Task: estimate the ML-DFT-r2SCAN result for amorphous Te72Al28 oxynitride with 22% N (remark: a learned potential made the glass).
Answer: ΔEf -1.6 eV/atom

Q: What does ML-DFT-r2SCAN give for amorphous Y67Sr21Si12 oxide (remark: a learned potential made the glass)?
A: The ΔEf is -3.5 eV/atom.

Q: What does ML-DFT-r2SCAN give for 37.9Y2O3·51SiO2·11MgO glass (remark: a learned potential made the glass)?
A: The ΔEf is -3.4 eV/atom.

Q: What does ML-r2SCAN+D3 give for Ge17Si8Te27Se48 glass (remark: a learned potential made the glass)?
A: The ΔEf is -0.1 eV/atom.